Machine-learning estimates, not calculations

Task: estimate the estimated r²SCAN+rVV10 result for LiZn(110) (Fd-3m) on a BaPbO3(121) (Imma) substrate (remark: this method failed a lab check: work of separation).
Answer: work of separation (WoS) 3.4 J/m^2

Q: What does estimated r²SCAN+rVV10 give for SrGa4(101) (I4/mmm) on a MgSiAs2(100) (I-42d) substrate (remark: this method failed a lab check: work of separation)?
A: The work of separation (WoS) is 1.5 J/m^2.

Task: estimate the estimated r²SCAN+rVV10 result for NbN(100) (Fm-3m) on an Y2BiO2(101) (I4/mmm) substrate.
Answer: work of separation (WoS) 1.24 J/m^2

Q: What does estimated r²SCAN+rVV10 give for Li2PdO2(001) (Immm) on a MgO(100) (Fm-3m) substrate?
A: The work of separation (WoS) is 1.07 J/m^2.

Q: What does estimated r²SCAN+rVV10 give for Mo2N(100) (I41/amd) on a ThIr5(10-10) (P6/mmm) substrate?
A: The work of separation (WoS) is 4.08 J/m^2.

Task: estimate the estimated r²SCAN+rVV10 result for Ta2C(0001) (P-3m1) on a PbSe(110) (Fm-3m) substrate (remark: this method failed a lab check: work of separation).
Answer: work of separation (WoS) 2.4 J/m^2

Task: estimate the estimated r²SCAN+rVV10 result for NbN(100) (Fm-3m) on an YB6(110) (Pm-3m) substrate.
Answer: work of separation (WoS) 2.13 J/m^2

Task: estimate the estimated r²SCAN+rVV10 result for SrCaGe(001) (Pnma) on a CaS(100) (Fm-3m) substrate.
Answer: work of separation (WoS) 0.62 J/m^2

Task: estimate the estimated r²SCAN+rVV10 result for Pt6Si5(001) (P21/m) on a PrMg2(110) (Fd-3m) substrate.
Answer: work of separation (WoS) 3.31 J/m^2

Task: estimate the estimated r²SCAN+rVV10 result for TiTe2(0001) (P-3m1) on a RbLaO2(0001) (R-3m) substrate (remark: this method failed a lab check: work of separation).
Answer: work of separation (WoS) 0.37 J/m^2

Q: What does estimated r²SCAN+rVV10 give for Pt2Si(101) (I4/mmm) on a DyCl3(021) (Cmcm) substrate (remark: this method failed a lab check: work of separation)?
A: The work of separation (WoS) is 0.58 J/m^2.

Q: What does estimated r²SCAN+rVV10 give for MgTiO3(10-14) (R-3) on a CuI(110) (F-43m) substrate?
A: The work of separation (WoS) is 0.41 J/m^2.

Task: estimate the estimated r²SCAN+rVV10 result for TiGe2(010) (Fddd) on a LuMg(100) (Pm-3m) substrate.
Answer: work of separation (WoS) 2.89 J/m^2

Task: estimate the estimated r²SCAN+rVV10 result for NiAl(110) (Pm-3m) on a ZrO2(111) (Fm-3m) substrate (remark: this method failed a lab check: work of separation).
Answer: work of separation (WoS) 0.91 J/m^2

Q: What does estimated r²SCAN+rVV10 give for Ru5Si3(010) (Pbam) on an AlInN2(100) (Pmc21) [wurtzite (11-20)] substrate (remark: this method failed a lab check: work of separation)?
A: The work of separation (WoS) is 2.73 J/m^2.

Q: What does estimated r²SCAN+rVV10 give for TaO2(100) (P42/mnm) on a Ca2SiO4(100) (Pnma) substrate (remark: this method failed a lab check: work of separation)?
A: The work of separation (WoS) is 1.58 J/m^2.

Task: estimate the estimated r²SCAN+rVV10 result for Mo2C(101) (Pbcn) on a Pb(111) (Fm-3m) substrate.
Answer: work of separation (WoS) 2.37 J/m^2

Q: What does estimated r²SCAN+rVV10 give for PrHg(110) (Pm-3m) on a LiC(101) (Immm) substrate (remark: this method failed a lab check: work of separation)?
A: The work of separation (WoS) is 0.86 J/m^2.

Q: What does estimated r²SCAN+rVV10 give for P-421c Pd4S(100) on P63/mcm Hf5Ge3(10-10)?
A: The work of separation (WoS) is 4.78 J/m^2.

Task: estimate the estimated r²SCAN+rVV10 result for TbAs(100) (Fm-3m) on a WS2(0001) (P63/mmc) substrate (remark: this method failed a lab check: work of separation).
Answer: work of separation (WoS) 0.42 J/m^2

Task: estimate the estimated r²SCAN+rVV10 result for Ni3S2(10-11) (R32) on a Ba4As2O(001) (I4/mmm) substrate (remark: this method failed a lab check: work of separation).
Answer: work of separation (WoS) 0.87 J/m^2

Task: estimate the estimated r²SCAN+rVV10 result for W(110) (Im-3m) on a Co2FeAl(100) (Fm-3m) substrate.
Answer: work of separation (WoS) 5.16 J/m^2

Q: What does estimated r²SCAN+rVV10 give for Fm-3m ScSb(100) on I-42d AgGaSe2(110) (remark: this method failed a lab check: work of separation)?
A: The work of separation (WoS) is 0.76 J/m^2.

Q: What does estimated r²SCAN+rVV10 give for P-4m2 CdZnTe2(112) [zincblende (110)] on Fddd Sc2S3(001)?
A: The work of separation (WoS) is 0.43 J/m^2.